Cd6OS5 [P-4m2], (001) surface plane by ML-r²SCAN+rVV10 => VBM depth below vacuum 6.11 eV
SnCdLi2Te4 [I-42m], Al interstitial, in the growth that favours it most by ML-r²SCAN+rVV10 with HSE06 band edges (remark: further charges may be stable) => formation energy (EF = Eg/2) 1.97 eV
La2CuAsSe2 [I-4m2], (001) surface plane by ML-r²SCAN+rVV10 => VBM depth below vacuum 5.01 eV
a-Al2O3 with a crystalline Zr3MoC4 overlayer, with 7 O/nm² at the interface by ML-r²SCAN (remark: a learned potential made the glass; this method failed a lab check) => eWF 4.38 eV
strontium selenite [P21/m] by ML-r²SCAN => static k value 10.5
a-SrTiO3 deposited on MoTe2 monolayer by ML-r²SCAN with hybrid band edges (remark: a learned potential made the glass; this method failed a lab check) => conduction band offset (CBO, barrier for electrons) 2.49 eV
SrHfO3/NaTa0.5Sb0.5O3 on Sr0.5Pb0.5SnO3(001) by an ML model of a dielectric-dependent hybrid+SOC (remark: this method failed a lab check) => conduction-band edge of NaTa0.5Sb0.5O3 above that of SrHfO3 -1.74 eV
Zr5Te4 on InAlAs2(001) by ML-r²SCAN with HSE06 band edges (remark: this method failed a lab check) => barrier height ΦBn 0.51 eV
MgRh/c-BN(110) by ML-r²SCAN with HSE06 band edges (remark: this method failed a lab check) => barrier height ΦBn 2.69 eV
cubic ThO2(111) contacted by ζ-Fe2N-type V2C(110) by ML-r²SCAN+rVV10 with HSE06 band edges (remark: this method failed a lab check) => barrier height ΦBn 1.55 eV
Ga(010)/rock salt-structured KBr(001) interface by ML-r²SCAN+rVV10 (remark: this method failed a lab check) => work of separation 0.22 J/m^2
CaNaAs [P-62m], interstitial Na, in the growth that favours it most by ML-r²SCAN with HSE06 band edges (remark: further charges may be stable) => formation energy (EF = Eg/2) 1.36 eV
CrAlLa3S7 [P21], (10-1) surface plane, from the bulk band edges by ML-HSE06 => VBM depth below vacuum 5.04 eV
orthorhombic K2Se3(010) contacted by CuAu-type NbIr(110) by ML-r²SCAN+rVV10 with HSE06 band edges (remark: this method failed a lab check) => barrier height ΦBn 0.25 eV
FeTaO4 [Cmmm], (110) surface, from the bulk band edges by ML-r²SCAN+U => VBM depth below vacuum 7.75 eV
Hf5TeS3 [P-3], (02-21) surface plane by ML-r²SCAN => surface formation energy 1.02 J/m^2
La2HPO2 [Pmmn], (001) surface by ML-r²SCAN => VBM depth below vacuum 3.25 eV
a-HfO2 with a TaV overlayer by ML-r²SCAN (remark: a learned potential made the glass; this method failed a lab check) => eWF 3.76 eV
PbTi(FeO3)2 [I-42m] by ML-r²SCAN => ε_elec from r2SCAN 6.27
VTa2N2 [C2/m], (110) surface plane by ML-r²SCAN => work function φ 3.72 eV
Zn4P6N12S [I-43m], substitutional Mn on the Zn site by ML-HSE06 (remark: further charges may be stable) => (+/0) charge transition level above the VBM 0.67 eV
trigonal MgCl2(0001) on trigonal MgO2H2(0001), lattice match 2 by ML-r²SCAN+rVV10 with HSE06 band edges => valence-band edge of MgCl2 above that of MgO2H2 -3.43 eV
Zr(0001) on Nb2O5(100) (B-type pentoxide structure) by ML-r²SCAN+rVV10 (remark: this method failed a lab check) => work of separation 4.21 J/m^2
amorphous Ta53Si47 oxide by ML-r²SCAN+rVV10 (remark: a learned potential made the glass) => density ρ 5.06 g/cm^3
ScBiBr5 [P2/c] by ML-r²SCAN+U+rVV10 => predicted energy gap 1.11 eV
Nb2AsS [R3m] by ML-r²SCAN => G 87 GPa
Sb6IrO12 [R-3], (10-11) surface, from the bulk band edges by ML-HSE06 => VBM depth below vacuum 5.63 eV
delafossite PtCoO2(01-12)/rhombohedral RbPrSe2(10-14) by ML-r²SCAN+rVV10 (remark: this method failed a lab check) => work of separation 0.96 J/m^2
a-ZrO2 with a Ru3W overlayer, with 2 O/nm² at the interface by ML-r²SCAN (remark: a learned potential made the glass; this method failed a lab check) => eWF 4.44 eV
calcium ferrite-type SrIn2O4(001) on cubic CdTe(110) by ML-r²SCAN+rVV10 with HSE06 band edges => valence-band edge of SrIn2O4 above that of CdTe -1.97 eV
RuSeO4 [Cmcm], (110) surface plane, from the bulk band edges by ML-r²SCAN+U => VBM depth below vacuum 6.48 eV
interface of GaAs0.3125P0.6875 with In0.6875Al0.1875Ga0.125P, coherently strained to (001)-oriented Al0.25Ga0.75As by ML-HSE06+SOC (remark: this method failed a lab check) => conduction-band edge of In0.6875Al0.1875Ga0.125P above that of GaAs0.3125P0.6875 -0.02 eV